A fitted model's guesses for real and hypothetical materials (not calculations)

Q: What does ML-HSE06 + SOC give for the In<sub>x</sub>Al<sub>1−x</sub>P (x = 0.625)/Al<sub>0.5625</sub>Ga<sub>0.4375</sub>As<sub>0.4375</sub>Sb<sub>0.5625</sub> heterojunction, strained to Al<sub>0.875</sub>Ga<sub>0.125</sub>Sb (001) (remark: this method failed a lab check)?
A: The VBO (In<sub>0.625</sub>Al<sub>0.375</sub>P − Al<sub>0.5625</sub>Ga<sub>0.4375</sub>As<sub>0.4375</sub>Sb<sub>0.5625</sub>) is -0.5 eV.